Estimated by a model fitted to DFT

With ML-estimated HSE06 hybrid DFT, we obtain for diffusion of interstitial He in zinc-blende TeZn (neutral charge state) a migration barrier of 0.63 eV.
With estimated r2SCAN meta-GGA, we obtain for As migration by the vacancy mechanism in HfO2 (Pca21) (polar orthorhombic, on O's site, paired with a vacancy of O, charge -1) a migration barrier of 3.04 eV.
Calculations on diffusion of interstitial Ag in diamond-cubic C (1- charge state) with ML-HSE06 hybrid DFT yield a migration barrier of 5.77 eV.